# Surrogate-model predictions for real and hypothetical materials (not simulated directly)

| formula | space group | system | functional | γ_surf [J m-2] |
|---|---|---|---|---|
| tetragonal Si2Ni11Sn3Pt(100) slab | I-4m2 | - | ML-DFT (r2SCAN) | 1.61 |
| tetragonal ordered ZnTe0.2S0.8(310) slab | I-4 | - | ML-DFT (r2SCAN) | 0.51 |
| cubic Tl4BrF3(111) slab | Im-3m | - | ML-r²SCAN+rVV10 | 0.28 |
| Sr5In4Ga4Se17 | I-4 | (100) surface | ML-r²SCAN+rVV10 | 0.57 |
| hexagonal WRu2As3(0001) slab | P6_3/mmc | - | ML-DFT (r2SCAN) | 1.26 |
| cubic ZnSe(411) slab | I432 | - | ML-r²SCAN+rVV10 | 0.58 |
| orthorhombic WTa2HfPrSrN6(101) slab | C222_1 | - | ML-DFT (r2SCAN) | 1.71 |
| rhombohedral Al2Mg2Ca11Ge2P14(11-26) slab | R3 | - | ML-DFT (r2SCAN) | 0.84 |
| trigonal TiAgRbF6(0001) slab | P312 | - | ML-r²SCAN+rVV10 | 0.28 |
| TiNb3Ga2 | Cmmm | (132) surface | ML-DFT (r2SCAN) | 2.06 |
| orthorhombic SiCl3F(100) slab | Pnma | - | ML-r²SCAN+rVV10 | 0.07 |
| monoclinic CuBa8Si2(100) slab | C2/m | - | ML-DFT (r2SCAN) | 0.33 |